Surrogate-model predictions

## monoclinic indium gallium zinc oxide (P2/m), complex of F incorporated on the O sublattice and Na incorporated on the Zn sublattice (F_O–Na_Zn), modeled as an ordered alloy
ML-HSE06 results
remark: shallow levels aren't counted
trap level Et − Ev (0/+1): 0.09 eV

## hexagonal carborundum (P6_3mc), diffusion of interstitial S, 4H, q = -2
estimated HSE06 results
migration barrier: 1.81 eV

## cubic scandium sesquioxide (Ia-3), migration of the F_O–V_O pair, bixbyite, q = +1
ML-predicted r²SCAN results
migration barrier: 2.22 eV

## tetragonal zirconium(IV) oxide (P4_2/nmc), migration of the S_O–V_O pair, tetragonal, q = 0
surrogate HSE06 results
migration barrier: 2.74 eV

## orthorhombic hafnium(IV) oxide (Pca2_1), complex of Lu incorporated on the Hf sublattice and interstitial F (Lu_Hf–F_i)
surrogate HSE06 results
remark: shallow levels aren't counted
trap level Et − Ev (0/+1): 0.7 eV

## TiO2 (I41/amd), Co migration by the interstitial mechanism, anatase, charge +1
estimated HSE06 results
migration barrier: 0.83 eV

## rutile tin(IV) oxide (P4_2/mnm), complex of Zn incorporated on the Sn sublattice and interstitial Fe (Zn_Sn–Fe_i)
ML-HSE06 results
remark: shallow levels aren't counted
donor ionization energy (0/+1): 1.21 eV

## GaP (F-43m), Zr migration by the interstitial mechanism, zinc-blende, charge 0
estimated r²SCAN results
migration barrier: 1.57 eV

## monoclinic ordered Hf0.5Zr0.5O2 (Pc), complex of Ba incorporated on the Zr sublattice and Fe incorporated on the Zr sublattice (Ba_Zr–Fe_Zr), modeled as an ordered alloy
ML-HSE06 results
remark: shallow levels aren't counted
acceptor ionization energy (−1/0): 1.2 eV

## beta-Si3N4 (P63/m), C on Si's site next to Zr on Si's site
surrogate HSE06 results
binding energy for C_Si (q = +1) + Zr_Si (q = 0) -> (C_Si-Zr_Si) (q = +1) (positive means attraction): 1.03 eV

## α-quartz SiO2 (P3221), C on O's site next to Na on Si's site
ML-HSE06 results
remark: shallow levels aren't counted
trap level Et − Ev (−2/−1): 5.76 eV

## rocksalt magnesium monoxide, complex of F incorporated on the O sublattice and interstitial K (F_O–K_i)
surrogate HSE06 results
remark: shallow levels aren't counted
trap level Et − Ev (0/+2): 6.18 eV

## monoclinic gallium sesquioxide, complex of Al incorporated on the Ga sublattice and La incorporated on the Ga sublattice (Al_Ga–La_Ga)
ML-predicted HSE06 results
remark: shallow levels aren't counted
donor ionization energy (0/+1): 3.58 eV

## diamond cubic elemental silicon (Fd-3m), complex of a substitutional Ag atom and interstitial Cr (Ag_Si–Cr_i)
ML-estimated HSE06 results
binding energy for Ag_Si (q = -2) + Cr_i (q = +1) -> (Ag_Si-Cr_i) (q = -1) (positive means attraction): 1.64 eV

## zincblende Si0.5Ge0.5, complex of B incorporated on the Si sublattice and S incorporated on the Ge sublattice (B_Si–S_Ge), modeled as an ordered alloy
ML-predicted HSE06 results
remark: shallow levels aren't counted
trap level Et − Ev (0/+1): 0.92 eV

## alpha-gallium mononitride, complex of a Ga self-interstitial and a N self-interstitial (Ga_i–N_i)
estimated HSE06 results
remark: shallow levels aren't counted
trap level Et − Ev (0/+2): 2.44 eV